Formula	Theory	Remark	Work of separation [J/m²]
ScHCl in bilayer form	ML-r2SCAN+rVV10	this method failed a lab check	0.23
Ta2Pd3Te5 in bilayer form	ML-r2SCAN+rVV10	this method failed a lab check	0.35
Ti2PTe2 in bilayer form	ML-r2SCAN+rVV10	this method failed a lab check	0.37
PdPS in bilayer form	ML-r2SCAN+rVV10	this method failed a lab check	0.44
TaCoTe3 in bilayer form	ML-r2SCAN+rVV10	this method failed a lab check	0.34
bilayer MnCoTe4	ML-r2SCAN+rVV10	this method failed a lab check	0.51
FeGa2S4 in bilayer form	ML-r2SCAN+rVV10	this method failed a lab check	0.26
bilayer TiCl2	ML-r2SCAN+rVV10	this method failed a lab check	0.20
bilayer GaTaTe	ML-r2SCAN+rVV10	this method failed a lab check	0.38
Pd3Br8 in bilayer form	ML-r2SCAN+rVV10	this method failed a lab check	0.28
MnSiTe3 in bilayer form	ML-r2SCAN+rVV10	this method failed a lab check	0.29
ThTe2I2 in bilayer form	ML-r2SCAN+rVV10	this method failed a lab check	0.21
Bi2AsTe2 in bilayer form	ML-r2SCAN+rVV10	this method failed a lab check	0.34
NiGa2S4 in bilayer form	ML-r2SCAN+rVV10	this method failed a lab check	0.27
bilayer Sn2Cr2Te5	ML-r2SCAN+rVV10	this method failed a lab check	0.37
FeBr2 in bilayer form	ML-r2SCAN+rVV10	this method failed a lab check	0.21
TaISe4 in bilayer form	ML-r2SCAN+rVV10	this method failed a lab check	0.28
bilayer CrI2	ML-r2SCAN+rVV10	this method failed a lab check	0.21
CrAg2S4 in bilayer form	ML-r2SCAN+rVV10	this method failed a lab check	0.31
bilayer MnRhTe4	ML-r2SCAN+rVV10	this method failed a lab check	0.53
SrSeO3 in bilayer form	ML-r2SCAN+rVV10	this method failed a lab check	0.32
TaFe2S2 in bilayer form	ML-r2SCAN+rVV10	this method failed a lab check	0.36
CdAl2Se4 in bilayer form	ML-r2SCAN+rVV10	this method failed a lab check	0.26
bilayer AuSe	ML-r2SCAN+rVV10	this method failed a lab check	0.40
HfTiS4 in bilayer form	ML-r2SCAN+rVV10	this method failed a lab check	0.29
TaNi2Te2 in bilayer form	ML-r2SCAN+rVV10	this method failed a lab check	0.37
CrAg2Se4 in bilayer form	ML-r2SCAN+rVV10	this method failed a lab check	0.35
As2SO6 in bilayer form	ML-r2SCAN+rVV10	this method failed a lab check	0.31
bilayer GeAsSe	ML-r2SCAN+rVV10	this method failed a lab check	0.27
InCl2 in bilayer form	ML-r2SCAN+rVV10	this method failed a lab check	0.20
Li2WS4 in bilayer form	ML-r2SCAN+rVV10	this method failed a lab check	0.18
Au2Se3O10 in bilayer form	ML-r2SCAN+rVV10	this method failed a lab check	0.40